Read every value below as a machine-learned estimate of what the stated method would give, not as a calculation or measurement. Some random noise has been added.

Estimated relaxed work of separation (impurity left on the energetically preferred surface) for Ag(111) on MgAl2O4(001) with Cl at an areal density of 9.2 nm^-2 where the two meet (remark: this method failed a lab check: a work of adhesion's change between two substrates) (ML-r²SCAN+rVV10): 0.53 J m-2.
Here the binding energy of the complex for neutral defects (> 0 is attractive) for Ru_i–Mo_Ti in rutile (TiO2) is given by ML-hybrid DFT (HSE06) as 1.8 eV.
Method: ML-hybrid DFT (HSE06); property: binding energy (positive if they attract) (between neutral defects); structure: the complex formed by Sn on the Si site and Ga on the Si site in zinc-blende GeSi (No. 216, atomically ordered alloy); value: about 0.42 eV.
Checked the ML-hybrid DFT (HSE06) binding energy for neutral defects (energy released on pairing) for the Sr–Ti complex (Sr<sub>Si</sub>–Ti<sub>i</sub>) in elemental silicon-I and got 2.6 eV.
The ML-hybrid DFT (HSE06) result for the binding energy (positive if they attract) (between neutral defects) of interstitial O next to interstitial Zn in ZrSiO4 (I41/amd) is about 3.2 eV.
The ML-r²SCAN+rVV10 prediction for the relaxed work of separation (impurity left on the energetically preferred surface) of the Pd(111)/MoC(10-10) boundary decorated with a sheet density of 1.2e15 N atoms per cm² (remark: this method has passed no lab check, and failed one on pairs that react) is 1.30 J m-2.
Here the binding energy E$_{b}$ for neutral defects (isolated defects minus complex) for the Pt–O complex (Pt$_{i}$–O$_{i}$) in monoclinic gallium oxide is given by ML-hybrid DFT (HSE06) as about 2.8 eV.
